Calculated results with some random noise added

1. bulk hexagonal BN, interstitial O atoms with charge -2: approximate HSE06 migration energy (within the (0 0 1) plane) 0.23 eV